According to ML-GGA-PBEsol, the (111) surface of Ga8Mo3W (P42/mmc) has a work function φ of 4.4 eV.
At the ML-r²SCAN+U level, InNiAlO4 (Imma, orthorhombic) shows a bulk modulus B of 191 GPa.
At the ML-r2SCAN meta-GGA level, the (110) surface of ZnGeAs2 (I-42d) (from the bulk band edges) shows a valence band maximum below the vacuum level of 5.0 eV.
According to ML-r²SCAN+rVV10, NaBaScBr6 (P-31c) has an effective mass of holes of 5 m0.
According to ML-r²SCAN+rVV10, the tetragonal NbP(103)/orthorhombic PdF4(010) interface (remark: this method failed a lab check) has a work of separation per unit area of 4.1 J m-2.
At the ML-r²SCAN+rVV10 level, amorphous Sb31Ge30Te28Se11 (remark: a learned potential made the glass) shows a Young's modulus (Y) of 29 GPa.
At the ML-r²SCAN+rVV10 level, amorphous Zr3Se58Sb39 (remark: a learned potential made the glass) shows a Young's modulus (Y) of 21 GPa.
According to ML-r²SCAN+U, Pd2Ni2KCsF10 (P-1, triclinic) (at a temperature of 300 K) has a lattice contribution to thermal conductivity in the isotopically pure limit of 1.1 W m-1 K-1.